ML estimates for possibly hypothetical materials (not first-principles results)

When HfIr₃(110) on an InPO₄(112) substrate is calculated with ML-r2SCAN+rVV10 with HSE06 band edges (remark: this method failed a lab check), the electron injection barrier is 1.24 eV.
When P4/mmm PdHg(101) on Fm-3m SrO(100) is calculated with ML-r2SCAN+rVV10 with HSE06 band edges (remark: this method failed a lab check), the electron injection barrier is 2.71 eV.
When P6/mmm ZrB2(11-20) on F-43m BAs(111)A, fit 3 is calculated with ML-r2SCAN+rVV10 with HSE06 band edges (remark: this method failed a lab check), the electron injection barrier is 1.13 eV.
When Ni(100) on a Mg₂SiO₄(100) substrate is calculated with ML-r2SCAN+rVV10 with HSE06 band edges (remark: this method failed a lab check), the electron injection barrier is 3.07 eV.
We ran ML-r2SCAN+rVV10 with HSE06 band edges on Pmmn CuTe(001) on Fd-3m MgAl2O4(111) (remark: this method failed a lab check) and found that its electron injection barrier is 5.28 eV.
When ZrSiSe(001) on a rhombohedral InSe(0001) substrate, coincidence cell 2 is calculated with ML-r2SCAN+rVV10 with HSE06 band edges (remark: this method failed a lab check), the electron injection barrier is 0.30 eV.
When Cr₂AlC(0001) on a SrMg₂As₂(0001) substrate is calculated with ML-r2SCAN+rVV10 with HSE06 band edges (remark: this method failed a lab check), the electron injection barrier is 0.26 eV.
When CuMnAs(001) on an AlN(112̄0) substrate is calculated with ML-r2SCAN+rVV10 with HSE06 band edges (remark: this method failed a lab check), the electron injection barrier is 2.86 eV.
When V₂AlC(0001) on a BaO₂H₂(001) substrate is calculated with ML-r2SCAN+rVV10 with HSE06 band edges (remark: this method failed a lab check), the electron injection barrier is 1.73 eV.
When ErMg(100) on a Zn₃Mo₂O₉(001) substrate is calculated with ML-r2SCAN+rVV10 with HSE06 band edges (remark: this method failed a lab check; 4f levels left out), the electron injection barrier is 0.79 eV.
When R-3m Sb(0001) on R-3m B6P(0001) is calculated with ML-r2SCAN+rVV10 with HSE06 band edges (remark: this method failed a lab check), the electron injection barrier is 1.02 eV.
We ran ML-r2SCAN+rVV10 with HSE06 band edges on Ba₃SnO(100) on a Li₃TaO₄(001) substrate (remark: this method failed a lab check) and found that its electron injection barrier is 1.38 eV.
We ran ML-r2SCAN+rVV10 with HSE06 band edges on monoclinic MoO₂(101̄) on a CaMg₂Bi₂(0001) substrate (remark: this method failed a lab check) and found that its electron injection barrier is 1.23 eV.
When P6/mmm TaB2(0001) on P63/mmc CuScO2(11-22) is calculated with ML-r2SCAN+rVV10 with HSE06 band edges (remark: this method failed a lab check), the electron injection barrier is 1.77 eV.
We ran ML-r2SCAN+rVV10 with HSE06 band edges on IrO₂(101) on a CdO(100) substrate (remark: this method failed a lab check) and found that its electron injection barrier is -0.90 eV.
When tetragonal YSi₂(001) on an AgIn₅Se₈(001) substrate is calculated with ML-r2SCAN+rVV10 with HSE06 band edges (remark: this method failed a lab check), the electron injection barrier is -0.01 eV.